ML estimates (not calculations)

We ran an ML model of the study of adsorption in HSE06 (starting from r²SCAN's structures) on the tetragonal SrAg2P2(105) surface (I4/mmm) and found that its adsorption energy of O by HSE06 is -0.06 eV. We ran ML-DD-RSH-CAM on the Ge self-interstitial in orthorhombic GeSe2 (germanium diselenide) (Ibam) (remark: further charges may be stable) and found that its transition level above valence band (0/-1) is 2.20 eV. We ran ML-r²SCAN on orthorhombic Zr3Ti4InCu4Ni4 (Pmm2) and found that its plasma frequency is 2.30 eV. When the (20-1) surface of Ti5O2 (C2/c) is calculated with ML-r²SCAN, the adsorption energy of H by r2SCAN is -1.31 eV. When cubic BaPa2N4 (Fd-3m) is calculated with ML-r²SCAN, the mean electron effective mass is 1.52 m_e. When a Mg-on-Cu substitution in orthorhombic CuSbSe2 (copper antimony diselenide) (Pnma) (defect formation energy minimized over growth conditions) is calculated with ML-r²SCAN+rVV10 with HSE06 band edges (remark: further charges may be stable), the formation energy with Fermi level in mid gap is 0.73 eV. We ran ML-HSE on the rhombohedral HgZnSe2(11-20) surface (R3m) (from the bulk band edges) and found that its ionization energy is 5.82 eV. When interstitial H in tetragonal AgCuHgGeS4 (I-4) is calculated with ML-HSE (remark: further charges may be stable), the transition level above valence band (+1/0) is 1.03 eV. When cubic Fr2NaLaBr6 (Fm-3m) is calculated with ML-r²SCAN+rVV10, the formation energy is -2.11 eV/atom. We ran ML-r²SCAN on largely disordered Cd3Al/ZrO2, with 7 interfacial O atoms per nm² (remark: a learned potential made the glass; this method failed a lab check) and found that its effective work function is 4.31 eV. We ran ML-r²SCAN on monoclinic Ba5Er2Al2ZrO13 (P2/c) (remark: 4f levels left out) and found that its predicted band gap is 4.38 eV. We ran ML-r²SCAN+rVV10 on rhombohedral RbLa7Al4Si4Ag2S2 (R-3m) and found that its predicted band gap is 0.00 eV. When Ta2V3Mo (P4/nmm) is calculated with ML-r²SCAN, the plasma frequency is 4.71 eV. When VAl3C3 (P63/mmc) is calculated with ML-r²SCAN, the shear modulus is 135 GPa. We ran ML-r²SCAN on amorphous Fe0.64Ga0.14Zr0.11Mo0.11 (remark: a learned potential made the glass) and found that its density is 7.87 g/cm³. We ran ML-r²SCAN on the monoclinic Ca(BF4)F(10-1) surface (C2/c) (from the bulk band edges) and found that its ionization energy is 9.63 eV.